Estimates, from a fitted model

Columns: ML-estimated index of refraction; ML-estimated coefficient of thermal conductivity [W/(cm K)]; ML-estimated formation enthalpy [eV per atom]
cesium cadmium triiodide (CsCdI3) | 1.98 0.00335 -1.18
LaRuVO6 | 2.30 0.0280 -2.48
cubic K3Li3Al2F12 (Ia-3d) | 1.36 0.0200 -3.52
Zn5Ge2P6 | 3.36 0.052 -0.30
Na2Bi6CO12 | 2.26 0.0081 -1.42
Cs6Ho21O34Cl | 1.93 0.0180 -3.59
ZnFeLaO4 | 2.25 0.0396 -2.51
cubic Zn0.99Fe0.01Al2O4 (Fd-3m) | 1.77 0.111 -3.06